ML estimates (not simulated directly)

Formula; Space group; Method; Resistivity × MFP along the best axis [×10⁻¹⁶ Ω m²]
Ga3Sr2; Fdd2; ML-DFT-r2SCAN; 24.0